Estimates, from a fitted model

For each compound: ML-estimated fundamental band gap [eV]; ML-estimated atomic volume [Å³]
NdKO₂ (neodymium potassium oxide) is 5.07, 17.65
Pr₃MoO₆Br₃ is 2.82, 17.48
Rb₂PtBr₁.₉₆Cl₂.₀₄ is 1.91, 34.1
K₃BNb₂O₈ is 3.90, 14.66
Sr₄SO₃ is 4.26, 19.74
K₅RuI₃Cl₆ is 1.69, 32.2
Ba5B2.82Sb0.18O9F is 4.66, 16.27
Bi₄Ge₀.₇₂Si₂.₂₈O₁₂ is 4.19, 14.29
PRb₃ is 0.87, 40.6
Nd₄(OsS₄)₃ is 0.78, 19.51
Y₂GeS₅ is 2.40, 21.8
TlSnInS₄ (thallium tin indium sulfide) is 2.00, 26.3
Ga₁.₁Cu₁.₆₅Se₁.₃₅ (gallium copper selenide) is 1.42, 18.52
H₄Pb₃C₄I₄O₄ is 3.06, 19.63
RbLu₂Nb₃Se₃O₁₄ is 3.20, 15.72
Br₀.₃₇Cl₀.₆₃K is 7.61, 32.7